These calculated values have been blurred a little, so none is exact.

For a pair made of N at the O position and N at the O position in alpha-quartz SiO2 (P3221), the approximate r²SCAN charge-state transition level (−2/−1) referenced to the VBM is about 4.3 eV.
Q: What is the approximate r²SCAN charge-state transition level (0/+1) referenced to the VBM for a pair made of a B monovacancy and a N monovacancy in hexagonal BN (remark: the host may rearrange around v_B–v_N(+1))? A: about 0.34 eV.
Modelling Ag on Cd's site in zinc-blende CdTe (F-43m) with approximate HSE, one finds that the charge-state transition level (−1/0) referenced to the VBM is about 0.5 eV.
At the approximate HSE level, the charge-state transition level (−4/−2) referenced to the VBM for a pair made of interstitial O and interstitial O in HfO2 (Pca21) (remark: O_i–O_i(-4) may not be converged) is about 2.4 eV.
The approximate HSE number for the charge-state transition level (0/+1) referenced to the VBM of a pair made of Be at the B position and Mg at the B position in h-BN (remark: the host may rearrange around Be_B–Mg_B(+1); Be_B–Mg_B(0) has rearranged away from the named sites) is about 0.9 eV.
The charge-state transition level (+5/+7) referenced to the VBM for a pair made of C at the O position and Ti at the In position in bixbyite In2O3 (Ia-3) (remark: C_O–Ti_In(+7) has rearranged away from the named sites; the host may rearrange around C_O–Ti_In(+7); C_O–Ti_In(+7) may not be converged; the host may rearrange around C_O–Ti_In(+5); C_O–Ti_In(+5) may not be converged), according to approximate HSE, is about 1.32 eV.
The approximate PBE0 charge-state transition level (−2/0) referenced to the VBM for a pair made of Si at the Hf position and Si at the Hf position in monoclinic HfO2 is about 4.77 eV.
[approximate r²SCAN] The charge-state transition level (−1/+1) referenced to the VBM for B at the Be position in wurtzite BeO is 6.49 eV.
The approximate r²SCAN value of the charge-state transition level (0/+1) referenced to the VBM for Al on Zr's site next to interstitial H in monoclinic ZrO2 (P21/c) is about 0.3 eV.
For a pair made of P at the Si position and Ti at the Si position in beta-Si3N4 (P63/m) (remark: some electrons of P_Si–Ti_Si(-4) may be the host's own; P_Si–Ti_Si(-4) may not be converged; some electrons of P_Si–Ti_Si(-5) may be the host's own; P_Si–Ti_Si(-5) may not be converged), approximate PBE0 gives the charge-state transition level (−5/−4) referenced to the VBM as 5.72 eV.
Evaluating the charge-state transition level (+1/+2) referenced to the VBM for La on Hf's site next to Zr on Hf's site in HfO2 (Pca21) (remark: the host may rearrange around La_Hf–Zr_Hf(+1); the host may rearrange around La_Hf–Zr_Hf(+2)) with approximate HSE gives about 0.2 eV.
Approximate r²SCAN charge-state transition level (+1/+2) referenced to the VBM for a pair made of Zn at the In position and an In monovacancy in bixbyite In2O3 (Ia-3) (remark: the host may rearrange around Zn_In–v_In(+2); the host may rearrange around Zn_In–v_In(+1)): about -0.7 eV.
